Predictions of a model fitted to DFT for possibly hypothetical materials (not first-principles results)

When Zr5Ge6 (space group No. 65) is calculated with ML-r²SCAN, the interband contribution to ε2 at 1 eV is 38.8. We ran ML-r²SCAN on TaCrMn (space group No. 74) and found that its interband contribution to ε2 at 1 eV is 41.0. We ran ML-r²SCAN on Ti3Ta (space group No. 25) and found that its interband contribution to ε2 at 1 eV is 43.5. When VGe2Al (space group No. 131) is calculated with ML-r²SCAN, the interband contribution to ε2 at 1 eV is 28.1. When Co2TiGe (space group P4/mmm) is calculated with ML-r²SCAN, the interband contribution to ε2 at 1 eV is 15.6. When BaTa4Sn6 (space group No. 121) is calculated with ML-r²SCAN, the interband contribution to ε2 at 1 eV is 26.1. When La2Mg6GeN3 (space group Imm2) is calculated with ML-r²SCAN, the interband contribution to ε2 at 1 eV is 12.2. When AuGeSr (space group No. 5) is calculated with ML-r2SCAN+rVV10, the interband contribution to ε2 at 1 eV is 15.7.